Learned estimates of DFT results (not simulated directly):

Calculations on Sb4Te3Se3 (space group P2_1/c) with ML-r2SCAN+rVV10 (remark: without LO-TO splitting) yield a top zone-centre optical mode of 203 cm^-1. Calculations on Mg2K2PoO6 (space group C2/m) with ML-r2SCAN (remark: without LO-TO splitting) yield a top zone-centre optical mode of 596 cm^-1. With ML-HSE06, we obtain for Cu4OI2 (space group Ccce) (remark: without LO-TO splitting) a top zone-centre optical mode of 578 cm^-1. With ML-r2SCAN, we obtain for Ag3RbO2 (space group C2/m) (remark: without LO-TO splitting) a top zone-centre optical mode of 483 cm^-1. Calculations on CuIn5Ti3S14 (space group C2/m) with ML-r2SCAN (remark: without LO-TO splitting) yield a top zone-centre optical mode of 381 cm^-1. With ML-r2SCAN, we obtain for TaAlSr2O6 (space group R-3m) (remark: without LO-TO splitting) a top zone-centre optical mode of 888 cm^-1. Calculations on BiSr4AsO (space group I4mm) with ML-r2SCANh (remark: without LO-TO splitting) yield a top zone-centre optical mode of 316 cm^-1. Calculations on Ru4SrAs12 skutterudite with ML-r2SCAN (remark: without LO-TO splitting) yield a top zone-centre optical mode of 264 cm^-1. With ML-r2SCAN+rVV10, we obtain for InPTe4 (space group P-1) (remark: without LO-TO splitting) a top zone-centre optical mode of 352 cm^-1. Calculations on CaB2Se4 (space group Cc) with ML-r2SCAN+rVV10 (remark: without LO-TO splitting) yield a top zone-centre optical mode of 763 cm^-1. Calculations on SrAg2O2 (space group I41/amd) with ML-r2SCAN (remark: without LO-TO splitting) yield a top zone-centre optical mode of 531 cm^-1. Calculations on MoMgO4 (space group C2) with ML-r2SCANh (remark: without LO-TO splitting) yield a top zone-centre optical mode of 977 cm^-1.